Estimates for ideal, clean interfaces

With ML-predicted r2SCAN+rVV10, we obtain for AgMg (110) in contact with fluorite-type CeO<sub>2</sub> (111) (remark: this method failed a lab check: a work of adhesion's change between two substrates) a separation work of 1.54 J/m2.